Estimates, from a fitted model

# ML-estimated electron affinity χ [eV]; ML-estimated static dielectric constant; ML-estimated modulus of compression [GPa]; ML-estimated highest phonon frequency [cm-1]; ML-estimated high-frequency dielectric constant
AgH<sub>5</sub>CBr<sub>3</sub>N<sub>2</sub>, 3.48 5.9 13.1 3045 3.40
CdHg3C6Se6N6Cl2, 3.36 9.0 14.3 2008 3.99
NCl<sub>3</sub>, 3.99 3.88 6.8 995 3.45
Cs0.59K0.41Br, 0.52 5.6 14.2 111 2.49
Ir<sub>0.268</sub>As<sub>0.402</sub>Se<sub>2</sub>, 4.49 12.2 25.6 292 9.9
Li<sub>0.94</sub>K<sub>0.06</sub>F (Fm-3m), -1.84 8.4 63 368 1.90
ZnSe<sub>0.27</sub>S<sub>0.73</sub>, 3.68 8.6 74 319 5.4
AgPPbS<sub>3</sub> (P2<sub>1</sub>/c), 3.35 20.6 35.5 538 7.7
PbS<sub>2</sub>, 4.14 63 56 471 10.9
RbLi2Sb (rubidium lithium antimonide), 1.89 11.5 17.7 367 6.0
Rh<sub>2</sub>Se<sub>3</sub> (Pbcn), 4.81 25.6 122 280 22.3
CuTiSe2, 4.50 22.1 59 303 13.1
Nd<sub>4</sub>Zn<sub>2</sub>SeS<sub>7</sub>, 3.67 15.9 67 347 6.5
Sr<sub>0.5</sub>Eu<sub>0.5</sub>Se (Fm-3m), 2.78 10.9 48.2 149 5.4
Li<sub>0.25</sub>Hg<sub>0.75</sub>Ge<sub>1.2</sub>Ga<sub>0.8</sub>N<sub>3</sub>, 4.49 12.4 150 834 5.7
H<sub>8</sub>AuC<sub>2</sub>O<sub>2</sub>N<sub>4</sub>Br, 3.79 5.0 14.7 3533 3.08
CsCu, 1.72 8.0 8.4 169 5.4
La2MnO4, 0.90 24.4 121 598 4.53
EuK<sub>2</sub>SiSe<sub>4</sub> (P3<sub>1</sub>), 3.06 8.6 25.8 383 4.36
BaSn3GeCu2S10, 4.12 13.2 38.3 392 6.7
Zn<sub>1.67</sub>Sn<sub>0.33</sub>N<sub>2</sub> (P6<sub>3</sub>mc), 3.93 13.3 151 731 6.3
Sr<sub>2</sub>P<sub>4</sub>PtO<sub>14</sub>, 4.05 6.9 57 1183 2.90
CsK<sub>2</sub>As, 0.90 15.2 16.5 126 6.4
Sr<sub>3</sub>InAs<sub>3</sub>, 2.50 15.8 43.1 212 9.0
CH<sub>6</sub>NSiCl<sub>3</sub> (Pm-3m), 2.01 4.22 9.3 2958 2.53
Hf<sub>2</sub>Sn<sub>3</sub>Te<sub>10</sub>, 4.66 30.6 27.9 196 14.8
ScBr<sub>3</sub>, 3.78 7.3 15.5 283 3.78
As2Rh0.8Pt0.2, 4.89 27.7 169 307 25.4
Na<sub>3</sub>FeSbS<sub>4</sub>, 3.13 11.9 29.5 376 5.1
Sr<sub>3</sub>P<sub>2</sub> (P4<sub>2</sub>/nmc), 2.23 16.2 41.1 247 7.2
RbGe<sub>3</sub>, 2.90 15.0 27.1 279 13.1
Ar<sub>0.95</sub>C<sub>0.05</sub> (Fm-3m), 0.35 2.32 3.71 417 2.14